Predictions of a model fitted to DFT for materials that may not exist:

We ran ML-DFT (r2SCAN) on HfNb5Mo6 intermetallic in Immm and found that its mean imaginary part of the interband dielectric function from 800 to 2500 nm is 37.